At the ML-r2SCAN+rVV10 level, the (021) surface of C2 Fe1 N2 S2 (space group C2/m) shows a surface energy of 0.18 J/m².